The following values are all machine-learning estimates of the named functional's results, rather than calculations or measurements. Some random noise has been added.

If you need the binding energy of the complex (positive means attraction) for neutral defects for Ti on Ga's site next to interstitial vanadium in β-Ga2O3 (C2/m), ML-estimated HSE06 hybrid DFT gives 0.3 eV.
This section concerns an interstitial Zn atom at the Si(001) face beneath a layer of amorphous Hf2La2O7 (remark: an idealized interface; a learned potential made the glass), whose segregation energy (final minus initial energy as the dopant leaves the semiconductor interior for the best interface site) in ML-estimated r2SCAN meta-GGA is about -1.4 eV.
ML-estimated r2SCAN meta-GGA minimum segregation energy (interface minus semiconductor interior, at the most favourable site) for Bi on the Si sublattice sitting between the Sc3In (relaxed from COD 2310365) film and the Si(110) surface (remark: an idealized interface): -0.7 eV.
For a vacancy whose nearest neighbours include two Se and one Te in diamond cubic Si (Fd-3m), we find the ML-estimated HSE06 hybrid DFT overall cluster binding energy (all species neutral, positive when more stable than the fully separated parts) to be 8.4 eV.
The short answer is that the ML-estimated HSE06 hybrid DFT binding energy E$_b$ (neutral defects, > 0 is attractive) for a substitutional In impurity complexed with a Zn interstitial defect (In$_{Si}$–Zn$_{i}$) in diamond cubic elemental silicon (Fd$\bar{3}$m, cubic) is about 1.5 eV.
The E_bind (energy released on pairing) for neutral defects that ML-estimated HSE06 hybrid DFT assigns to Li on Ge's site next to Si on Ge's site in diamond-cubic Ge (Fd-3m) is 0.68 eV.
